Sc₂Ni₂TiTe (P4̄m2) | ML-r2SCAN+rVV10 | predicted band gap Eg: 0.00 eV